Surrogate-model predictions

[estimated HSE06] monoclinic HfO2, complex formed by nickel in an interstitial position and silver on the hafnium site: binding energy (positive if they attract) (Ag_Hf(-1) + Ni_i(+2) → Ag_Hf–Ni_i(+1)) = 1.85 eV